Estimated by a model fitted to DFT

According to ML-estimated r2SCAN+rVV10, a film of tetragonal NbP(103) on rhombohedral SmSI(0001) (remark: this method failed a lab check: work of separation) has a work of separation of 0.27 J/m².
According to ML-estimated r2SCAN+rVV10, a film of cubic Cu(111) on monoclinic ZrS₃(001) (remark: this method failed a lab check: work of separation) has a work of separation of 1.18 J/m².
According to ML-estimated r2SCAN+rVV10, a film of hexagonal NbN(101̄1) on trigonal CaI₂(0001) (remark: this method failed a lab check: work of separation) has a work of separation of 0.59 J/m².
At the ML-estimated r2SCAN+rVV10 level, a film of cubic SrPd₂(111) on rhombohedral SrNiF₆(112̄0) (remark: this method failed a lab check: work of separation) shows a work of separation of 3.29 J/m².